Neural-network predictions for real and hypothetical materials (not calculations)

We ran ML-HSE06 on Cs2SrTa2O7 (space group P-1) and found that its electronic permittivity is 3.44. When TlFe(SeO4)(OH) (space group P21) is calculated with ML-r2SCAN and HSE06, the electronic permittivity is 3.42. We ran ML-HSE06 on Cs2GaP3O10 (space group P21/c) and found that its electronic permittivity is 2.39. When CuAl3Sb2Se2 (space group P-4m2) is calculated with ML-HSE06, on the structure from r2SCAN+rVV10, the electronic permittivity in HSE06 is 8.2. When NaBiOTe (space group P4/nmm) is calculated with ML-r²SCAN, the electronic permittivity by r2SCAN is 11.9. When BiY15O24 (space group C2) is calculated with ML-r2SCAN and HSE06, the electronic permittivity is 3.76. When RhPO (space group P213) is calculated with ML-r²SCAN, the electronic permittivity is 14.9. When Pr6ScAl3Pd3O18 (space group P21/m) is calculated with ML-r²SCAN, the electronic permittivity by r2SCAN is 5.49. When Li2AcPuO6 (space group R-3) is calculated with ML-r²SCAN, the electronic permittivity by r2SCAN is 4.65. When Rb2Ti4O9 (space group P-3m1) is calculated with ML-r²SCAN, the electronic permittivity is 4.19. When ZrMoO5 (space group C2/c) is calculated with ML-r²SCAN, the electronic permittivity by r2SCAN is 3.88. When BaCo2(P2O7)2 (space group P-1) is calculated with ML-r2SCAN+U and HSE06, the electronic permittivity is 3.19. We ran ML-HSE06 on La2MgO4 (space group Cmce) and found that its electronic permittivity is 4.13. When cubic Cs2AgTlCl6 is calculated with ML-r2SCAN and r2SCAN+rVV10, the electronic permittivity is 4.67. When Cs5PS4F2 (space group Amm2) is calculated with ML-r²SCAN, the electronic permittivity by r2SCAN is 2.86. We ran ML-PBEsol+U on Y2NiO4 (space group I4/mmm) and found that its electronic permittivity is 5.15. We ran ML-HSE06 on Pb2CdBr6 (space group P-31m) and found that its electronic permittivity is 4.23. We ran ML-HSE06 on Ba5CaTaMo2PdO16 (space group P21/m) and found that its electronic permittivity is 4.75. When C8H8N2O2 (space group P-31c) is calculated with ML-HSE06, the electronic permittivity is 2.91. When CsBaPS4 (space group Pnma) is calculated with ML-r2SCAN and r2SCAN+rVV10, the electronic permittivity is 3.96. We ran ML-r²SCAN on Cd2GaNbO6 (space group R3) and found that its electronic permittivity by r2SCAN is 4.93. When CaSnSi3O9 (space group P-6c2) is calculated with ML-r²SCAN, the electronic permittivity is 2.73. When C17H14O3 (space group Cmc21) is calculated with ML-r²SCAN, the electronic permittivity by r2SCAN is 2.94. When BaAgCaF6 (space group C2) is calculated with ML-r2SCAN+U and HSE06, the electronic permittivity is 2.28.